formula & symmetry & system & method & remark & result \\
\hline
junction between GaSb and GaAsSb (Sb content 87.5%), (001) orientation, at the in-plane lattice constant of In$_{0.375}$Al$_{0.625}$As & - & - & ML-HSE06 + spin-orbit coupling & this method failed a lab check & band offset CBM(second layer) − CBM(first layer) -0.04 eV \\
amorphous Ge40Ga24Se36 & - & - & ML-r2SCAN+rVV10 & a learned potential made the glass & density 5.00 g/cc \\
Sr2MgBe3S6 & Pc & - & ML-HSE06 with spin-orbit coupling where it matters, averaged at 300 K, over all directions & - & average effective mass of holes with the HSE06 hybrid functional 1.07 mₑ \\
tetragonal LiBiTe$_{2}$ & I4$_{1}$/amd, tetragonal & - & ML-DFT (r2SCAN) & - & optical dielectric constant 26.5 \\
monoclinic Hf$_{2}$H & C2/m, monoclinic & - & ML-DFT (r2SCAN) & - & predicted energy band gap 0.00 eV \\
monoclinic K$_{3}$Sn$_{3}$HgAs$_{5}$ & C2/m, monoclinic & - & ML-DFT (r2SCAN) & - & shear modulus μ 12.3 GPa \\
amorphous W75Al25 oxynitride with 47% N & - & - & ML-r2SCAN+rVV10 & a learned potential made the glass & ΔE$_{form}$ -1.63 eV/atom \\
ordered Mg₀.₄Zn₀.₆InPSe & C2/c & selenium interstitial migration, path: the easiest & ML-r2SCAN+rVV10 on a learned potential's paths & - & diffusion energy barrier 0.70 eV \\
monoclinic VB$_{2}$O$_{4}$ & C2/c, monoclinic & - & ML-hybrid DFT (HSE06) & - & heat of formation -2.49 eV/atom \\
Sr5Sn2As6 & Pbam & - & ML-r2SCAN+rVV10 & - & hole effective mass 0.47 mₑ \\
amorphous Hf86Ba14 oxide & - & - & ML-r2SCAN with HSE06's shift & a learned potential made the glass; this method failed a lab check & predicted Tauc gap energy E$_{T}$ 5.51 eV \\
Si$_{3}$Ge with an a-SiO$_{2}$ overlayer & - & - & ML-r2SCAN with hybrid band edges & a learned potential made the glass; this method failed a lab check & conduction band offset (insulator relative to the semiconductor) 3.44 eV \\